LiSc2AgSn2S6 (Cmcm) was studied in ML-DFT (r2SCAN), where its cohesive energy equals 4.31 eV/atom.
Within ML-r2SCAN+rVV10, MnSn3Te4 (P4/nmm) is found to have a cohesive energy of 3.27 eV/atom.